K₂H₂Po in #15 by ML-HSE06 -> predicted least direct gap with spin-orbit coupling 3.11 eV
Ag(IO3)(SeO4) in P21 by ML-r2SCAN+rVV10 -> predicted least direct gap 1.47 eV
La₂Sb₂S₇ in #1 by ML-r2SCAN -> predicted least direct gap with spin-orbit coupling 1.63 eV
K₂Zn₃F₈ in #166 by ML-r2SCAN+SOC -> valence spin splitting coefficient α 0.0000 eV Å